Estimates for ideal, clean interfaces

| Crystal | Functional | Work of separation per unit area [J m⁻²] |
|---|---|---|
| Pm-3m LaPb3(100) on P4/mmm BaNb7O9(001) | surrogate r2SCAN+rVV10 | 1.17 |
| P3121 BaZnO2(01-12) on P4/nmm BaHCl(101) | surrogate r2SCAN+rVV10 | 0.86 |